Surrogate-model predictions

| Compound | Theory | Remark | Work of separation W_sep [J/m^2] |
|---|---|---|---|
| Al3Sc(111) on BaF2(111) (fluorite structure) | ML-predicted r2SCAN+rVV10 | this method failed a lab check: a work of adhesion's change between two substrates | 0.6 |
| film of hexagonal Nb2GaC(0001) on rhombohedral BiFeO3(11-20) | ML-predicted r2SCAN+rVV10 | this method failed a lab check: work of separation | 3.8 |
| Pnnm CuSe2(010) on P63/mmc Sc2O2S(0001) | ML-predicted r2SCAN+rVV10 | this method failed a lab check: work of separation | 0.3 |
| film of fcc Au(100) on tetragonal Ti5Si4(001) | ML-predicted r2SCAN+rVV10 | - | 3.5 |
| film of monoclinic Ga2Se3(010) on cubic ErNiSb(110) | ML-predicted r2SCAN+rVV10 | - | 1.4 |
| film of hexagonal HfB2(0001) on fluorite-type HgF2(110) | ML-predicted r2SCAN+rVV10 | this method failed a lab check: work of separation | 5.5 |
| film of cubic HfRu(110) on cubic CeO2(111) | ML-predicted r2SCAN+rVV10 | this method failed a lab check: work of separation | 2.6 |
| film of orthorhombic ScGe2(021) on tetragonal NbAs(103) | ML-predicted r2SCAN+rVV10 | - | 1.8 |
| film of tetragonal MnIr(112) on tetragonal K2PdCl4(111) | ML-predicted r2SCAN+rVV10 | this method failed a lab check: work of separation | 1.7 |
| film of cubic Rb2Se(110) on orthorhombic LaFeO3(100) | ML-predicted r2SCAN+rVV10 | - | 0.7 |
| C2/m Zn2V2O7(021) on R3m RbIO3(11-20) | ML-predicted r2SCAN+rVV10 | - | 0.6 |
| Fm-3m Cu(110) on Pm-3m VRh3(111) | ML-predicted r2SCAN+rVV10 | - | 3.6 |
| film of hexagonal Hf(10-11) on monoclinic ZrTe3(001) | ML-predicted r2SCAN+rVV10 | - | 2.3 |
| film of cubic SrHg(100) on cubic CaTe(100) | ML-predicted r2SCAN+rVV10 | this method failed a lab check: work of separation | 0.6 |
| film of tetragonal Ti4O5(100) on rhombohedral TlErS2(0001) | ML-predicted r2SCAN+rVV10 | this method failed a lab check: work of separation | 1.2 |
| Pm-3m LuMg(100) on P63/mmc V2AlC(10-10) | ML-predicted r2SCAN+rVV10 | - | 2.5 |